# Properties predicted by machine learning for materials that may not exist

We ran ML-r2SCAN+rVV10 on SrSnSb2S6 (C2/c) and found that its estimated dE_g^dir/d ln V is 2.2 eV.
We ran ML-DFT (r2SCAN) on Cr1 Nb1 O6 Ti1 (P312) and found that its estimated dE_g^dir/d ln V is 1.7 eV.